Values estimated by a neural network for possibly hypothetical materials (not first-principles results):

Mg2Cu2Si2Te4Se [P1] was studied in ML-r2SCAN and r2SCAN+rVV10, where its ion-clamped dielectric constant equals 8.3.